Estimates from a network trained on simulations for known or invented materials (not first-principles results).

[ML-r2SCAN+U] Ba2Np2CdNiF12 in No. 163: vibrational free energy at 200 K = 14.6 meV atom⁻¹
[ML-DFT-r2SCAN] Mg2Ni4Si3 in No. 25: cohesion energy calculated with SO coupling = 4.34 eV/atom